Machine-learning estimates, not calculations

ML-estimated r²SCAN+rVV10 run on Immm Sr2PdO3(001) with a Pmmn Cu3Al(001) overlayer (remark: this method failed a lab check: work of separation) finished: W_sep = 1.7 J m⁻²
ML-estimated r²SCAN+rVV10 run on R-3m PdCoO2(0001) with a P4_2/mnm TaO2(101) overlayer finished: W_sep = 4.2 J m⁻²